Approximate values from a learned model (not simulated directly)

Q: What does ML-r²SCAN give for Zn2PdPt3Ga4 in P-4m2?
A: The ħω_p (max) is 6.30 eV.

Q: What does ML-r²SCAN give for ZnBaP$_2$O$_7$ in P$\bar{1}$?
A: The binding energy of the electron polaron is 152 meV.

Q: What does ML-r²SCAN give for MgZn2WN4 in I-4m2 (at 300 K)?
A: The κ$_{ph}$ with boundary scattering for 100 nm grains is 13.5 W/(m·K).

Q: What does ML-r²SCAN give for Ni$_2$Pt$_5$Cr in I4/mmm?
A: The crystal binding energy relative to isolated atoms is 5.33 eV/atom.

Task: estimate the ML-r²SCAN result for BaOHBr in Cmc2$_1$.
Answer: m$_h$* along c 3.3 m_e

Task: estimate the ML-r²SCAN result for Sb$_6$MgAl in C2/m.
Answer: C$_{abs}$/V of a small sphere in water (400–700 nm) 9.9 μm²/μm³

Task: estimate the ML-GGA-PBEsol result for Al$_2$PtPd$_5$ in Pbam.
Answer: E 160 GPa

Q: What does ML-r²SCAN give for SnPtHo in P$\bar{6}$2m?
A: The elastic stiffness C44 is 69.8 GPa.

Task: estimate the ML-r²SCAN result for Ni$_2$Sn in I4$_1$/amd.
Answer: density of states at the Fermi energy 0.560 per eV per atom

Task: estimate the ML-r²SCAN and HSE06 result for Ra2CuGe2O7 in C2/c.
Answer: maximum IR mode intensity 1243 km/mol

Task: estimate the ML-r²SCAN result for Dy$_3$O$_2$F$_5$ in Pnma (at 300 K).
Answer: percent of lattice heat conduction due to interband phonon tunneling 20.1

Task: estimate the ML-r²SCAN+rVV10 result for La$_4$SbTe$_2$S in P2/m.
Answer: interband ε$_2$ at 1 eV 9.7

Q: What does ML-r²SCAN give for CuNaBO$_3$ in C2/m?
A: The predicted band gap volume deformation potential is -0.47 eV.

Q: What does ML-r²SCAN give for AlRhCaSi$_2$ in I$\bar{4}$m2?
A: The elastic stiffness C44 is 71.1 GPa.

Task: estimate the ML-r²SCAN+rVV10 and r²SCAN result for Al$_5$MoTe$_8$ in P$\bar{4}$2m.
Answer: maximum longitudinal piezoelectric voltage coefficient 14 mV m/N

Q: What does ML-r²SCAN give for a neutral missing O atom (VO) in Th$_3$HfO$_8$ in I$\bar{4}$2m?
A: The change in net spin moment caused by a single vacancy is 0.003 Bohr magnetons.